Machine-learning estimates, not calculations

At the estimated r²SCAN+rVV10 level, nickel monosilicide (001)/iridium (110) shows a work of separation of 4.9 J/m².
According to estimated r²SCAN+rVV10, Fm-3m Ir2P(110) on Pm-3m FeCo(110) has a work of separation of 4.5 J/m².
At the estimated r²SCAN+rVV10 level, dicobalt boride (101)/silicon disulfide (110) (remark: this method failed a lab check: work of separation) shows a work of separation of 0.8 J/m².
According to estimated r²SCAN+rVV10, Fm-3m Ir(111) on P4/nmm LaOF(100) (remark: this method failed a lab check: work of separation) has a work of separation of 1.1 J/m².
At the estimated r²SCAN+rVV10 level, Pnnm NiSb2(010) on P63/mmc LiNbO2(0001) (remark: this method failed a lab check: work of separation) shows a work of separation of 0.7 J/m².
At the estimated r²SCAN+rVV10 level, yttrium tantalate (001)/calcium peroxide (001) shows a work of separation of 0.9 J/m².
According to estimated r²SCAN+rVV10, R-3m Pt3Te4(0001) on I222 Ag2BaSnS4(010) (remark: this method failed a lab check: work of separation) has a work of separation of 0.3 J/m².
According to estimated r²SCAN+rVV10, Pt3Ge2 (101)/potassium oxide (111) (remark: this method failed a lab check: work of separation) has a work of separation of 1 J/m².